## Ca3TeO6 (P21/c), V on Ca's site
ML-DFT-HSE06 results
remark: further charges may be stable
transition level above valence band (0/-1): 4.6 eV

## Fm-3m LiF(100) on Cmcm Ta3N5(001), fit 2
ML-r²SCAN+rVV10 with HSE06 band edges results
valence offset (film less substrate): -5.0 eV

## HfMn6Al6 (Imm2)
ML-DFT-r2SCAN results
phonon-limited resistivity at 300 K: 105 μΩ cm

## film of RhPb on a-ZrO2
ML-DFT-r2SCAN results
remark: a learned potential made the glass; this method failed a lab check
effective work function: 4.2 eV

## CaFe2O4 (P21/m)
ML-DFT-r2SCAN results
mean lattice thermal conductivity with one isotope of each element at 300 K by the Boltzmann equation in r2SCAN: 8 W/(m K)

## P-4m2 Ga2AsP(100) [zincblende (110)] on Cmcm YGe3(001)
ML-r²SCAN+rVV10 results
remark: this method failed a lab check
work of separation: 1.2 J/m²

## Mn2InPb3F3(203) surface (P4/nmm)
ML-DFT-r2SCAN results
work function: 3.6 eV

## TiGe (Pnma)
ML-DFT-PBEsol results
bulk modulus: 139 GPa